Surrogate-model predictions

According to surrogate r2SCAN+rVV10, Y$_{2}$C (0001) (R$\bar{3}$m) on top of Cu$_{3}$VS$_{4}$ (110) (P$\bar{4}$3m) (remark: this method failed a lab check: work of separation) has a work of separation of 2.2 J/m².

According to surrogate r2SCAN+rVV10, LaSn$_{3}$ (110) (Pm$\bar{3}$m) on top of RbTmS$_{2}$ (0001) (R$\bar{3}$m) (remark: this method failed a lab check: work of separation) has a work of separation of 0.4 J/m².

At the surrogate r2SCAN+rVV10 level, ThNi$_{2}$ (10$\bar{1}$1) (P6/mmm) on top of SrSn (001) (Cmcm) shows a work of separation of 1.5 J/m².

At the surrogate r2SCAN+rVV10 level, Ag (100) (Fm$\bar{3}$m) on top of PtSb (10$\bar{1}$0) (P6$_{3}$/mmc) shows a work of separation of 1.4 J/m².

At the surrogate r2SCAN+rVV10 level, Fm-3m ScSb(100) on Fm-3m KF(100) (remark: this method failed a lab check: work of separation) shows a work of separation of 0.4 J/m².

At the surrogate r2SCAN+rVV10 level, Mo (100) (Im$\bar{3}$m) on top of W$_{2}$C (010) (Pbcn) shows a work of separation of 5.4 J/m².

According to surrogate r2SCAN+rVV10, TaN (100) (Fm$\bar{3}$m) on top of ZnAs (001) (Pbca) (remark: this method failed a lab check: work of separation) has a work of separation of 1.2 J/m².

At the surrogate r2SCAN+rVV10 level, In (101) on NaCl (001) (remark: this method failed a lab check: a work of adhesion's change between two substrates) shows a work of separation of 0.3 J/m².

At the surrogate r2SCAN+rVV10 level, Pt$_{2}$Si (112) (I4/mmm) on top of Cu$_{2}$SiSe$_{3}$ (010) (Cc) (remark: this method failed a lab check: work of separation) shows a work of separation of 1.6 J/m².

At the surrogate r2SCAN+rVV10 level, P3121 IrGe4(10-10) on I4/mmm MoSi2(110) shows a work of separation of 2.6 J/m².

At the surrogate r2SCAN+rVV10 level, WSi$_{2}$ (101) (I4/mmm) on top of Ti$_{2}$GaC (0001) (P6$_{3}$/mmc) shows a work of separation of 4.4 J/m².

At the surrogate r2SCAN+rVV10 level, P4/mmm MnIr(112) on F-43m TbNiSb(110) (remark: this method failed a lab check: work of separation) shows a work of separation of 3.1 J/m².

According to surrogate r2SCAN+rVV10, Na$_{3}$AgO$_{2}$ (001) (Ibam) on top of BaI$_{2}$ (100) (Pnma) has a work of separation of 0.3 J/m².

At the surrogate r2SCAN+rVV10 level, TaN (10$\bar{1}$1) (P$\bar{6}$m2) on top of YSi$_{2}$ (101) (I4$_{1}$/amd) shows a work of separation of 3 J/m².

According to surrogate r2SCAN+rVV10, Cs$_{2}$PtC$_{2}$ (10$\bar{1}$0) (P$\bar{3}$m1) on top of GdTaO$_{4}$ (001) (P2/c) has a work of separation of 0.5 J/m².

According to surrogate r2SCAN+rVV10, P6/mmm NbB2(0001) on I41/amd MoB(001) has a work of separation of 5.7 J/m².